Estimates, from a fitted model

Columns: ML-estimated band gap [eV]; ML-estimated high-frequency dielectric constant; ML-estimated volume per atom [Å³]
AsSBr, 2.40 6.5 26.1
KBeBi, 0.54 8.9 29.2
Zn₀.₆₆Cd₀.₃₄Se, 2.25 6.0 24.4
Sn0.92Ge0.08Te, 0.25 44.0 31.4
Fe₂Ta₂O₇, 2.12 4.88 11.40
GaSe₀.₈₈O₀.₁₂, 2.16 6.9 23.4
Cu₂GeO₀.₂₄Se₂.₇₆, 1.02 11.2 21.1
Na₄MgGe₂S₆, 3.14 4.23 21.7
Na₀.₆Li₀.₄GdS₂, 3.51 5.2 22.2
Cs3Te6Sb3PtS2, 0.78 9.5 35.6
Rb₀.₇₅K₀.₂₅GdSe₂, 3.03 5.2 30.7
BeSiP₂, 2.02 8.5 16.54
K₀.₀₂Rb₀.₉₈Ta₃Te₂O₁₂, 3.93 4.16 15.14
Ba₃Sr₀.₆Ca₀.₄Sn₂O₆, 2.67 4.59 19.67
N2H8Te0.9Pd0.1Cl6, 2.52 3.19 15.63
PRuBr₆, 1.93 4.74 30.1